- orthorhombic Ba3WN4 (Pmn21), Va_W defect: ML-r2SCAN with HSE06 band edges (remark: further charges may be stable) charge-state transition level (-/0) referenced to the VBM 2.11 eV
- tetragonal MgBeSn2P4 (I-4), O_P defect: ML-HSE (remark: further charges may be stable) charge-state transition level (-/0) referenced to the VBM 0.90 eV